Machine-learning estimates, not calculations

Crystal  Symmetry  System  Theory  Result
bixbyite In2O3  Ia-3  Si on In's site next to Te on O's site  surrogate HSE06  binding energy E_b (energy released on pairing) for neutral defects 0.92 eV
GeO2  P3121  vanadium migration by the interstitial mechanism, α-quartz, charge 0  ML-predicted r2SCAN  migration barrier 0.82 eV
hexagonal lanthana  -  germanium–nitrogen defect pair (Ge_{La}–N_{O})  ML-estimated HSE06  binding energy E_b (energy released on pairing) for (Ge_{La}–N_{O})⁶⁺ from Ge_{La}⁺ + N_{O}⁵⁺ 0.94 eV
InGaZnO4  P2/m  vanadium migration by the interstitial mechanism, ordered crystalline, charge +2  ML-estimated r2SCAN  migration barrier 1.2 eV